crystal  functional  remark  reversible work per unit area to separate the interface into two free surfaces [J/m²]
Bi(0001)/CrB-type NbB(111)  ML-r²SCAN+rVV10  this method failed a lab check  1.3
Ni(111)/rhombohedral trifluoride-type AlF3(11−20)  ML-r²SCAN+rVV10  this method failed a lab check  0.3
Fe(110) on BiOCl(001) (matlockite structure)  ML-r²SCAN+rVV10  this method failed a lab check  0.6
Bi(0001)/andalusite-type Al2SiO5(001)  ML-r²SCAN+rVV10  this method failed a lab check  0.4
CoAl(110) on NiSi(111) (MnP structure)  ML-r²SCAN+rVV10  this method failed a lab check  3.4
Pb(111)/γ-LiAlO2-type LiAlO2(100)  ML-r²SCAN+rVV10  this method failed a lab check  0.3
CuZn(110)/fluorite-type CdF2(110)  ML-r²SCAN+rVV10  this method failed a lab check  1.1
Ca(111)/β-YF3-type YF3(111)  ML-r²SCAN+rVV10  this method failed a lab check  0.9
Cu(111)/rock salt-type HfC(001)  ML-r²SCAN+rVV10  this method failed a lab check  2.5
CuZn(110) on V2C(110) (ζ-Fe2N structure)  ML-r²SCAN+rVV10  this method failed a lab check  3.4
CuPd(110) on Mg-ended MgB2(0001) (aluminium diboride structure)  ML-r²SCAN+rVV10  this method failed a lab check  3.4
Ir(001)/TiAl-ended antiperovskite-type Ti3AlN(111)  ML-r²SCAN+rVV10  this method failed a lab check  6.5
Pt(111)/Mo-ended cubic perovskite-type SrMoO3(001)  ML-r²SCAN+rVV10  this method failed a lab check  2.5
Ba(110)/Si-ended W5Si3-type W5Si3(110)  ML-r²SCAN+rVV10  this method failed a lab check  2.0
Ni(001)/Mo-ended A15-type Mo3Si(001)  ML-r²SCAN+rVV10  this method failed a lab check  4.5
Tl(0001) on YAlO3(010) (orthorhombic perovskite structure)  ML-r²SCAN+rVV10  this method failed a lab check  1.2
Pt(111)/rock salt-type TaC(110)  ML-r²SCAN+rVV10  this method failed a lab check  4.9
Ru(0001) on W2C(111) (ζ-Fe2N structure)  ML-r²SCAN+rVV10  this method failed a lab check  4.4
Ca(001) on Mo-ended Mo2B(001) (CuAl2 structure)  ML-r²SCAN+rVV10  this method failed a lab check  2.1
Rh(001)/B-ended aluminium diboride-type TaB2(0001)  ML-r²SCAN+rVV10  this method failed a lab check  5.0
CoAl(110) on Na2O(110) (antifluorite structure)  ML-r²SCAN+rVV10  this method failed a lab check  1.3
Tl(0001) on ZnGa2O4(001) (spinel structure)  ML-r²SCAN+rVV10  this method failed a lab check  0.7
Rh(111) on RuSi(110) (caesium chloride structure)  ML-r²SCAN+rVV10  this method failed a lab check  4.7
Al(111)/rutile-type IrO2(101)  ML-r²SCAN+rVV10  this method failed a lab check  3.9
Os(0001)/orthorhombic perovskite-type YAlO3(010)  ML-r²SCAN+rVV10  this method failed a lab check  2.1
Y(0001) on YAlO3(001) (orthorhombic perovskite structure)  ML-r²SCAN+rVV10  this method failed a lab check  2.1
Rh(111)/TaN-ended TaN(0001) (ε-TaN type)  ML-r²SCAN+rVV10  this method failed a lab check  2.9
CuAu(101)/rutile-type RuO2(101)  ML-r²SCAN+rVV10  this method failed a lab check  1.6
Sr(001)/MnP-type NiGe(210)  ML-r²SCAN+rVV10  this method failed a lab check  2.0
Ba(110) on O-ended PtCoO2(0001) (delafossite structure)  ML-r²SCAN+rVV10  this method failed a lab check  3.5
Li(110) on TaSi2(0001) (C40 structure)  ML-r²SCAN+rVV10  this method failed a lab check  2.1
Pb(001)/orthorhombic perovskite-type CaSnO3(001)  ML-r²SCAN+rVV10  this method failed a lab check  0.7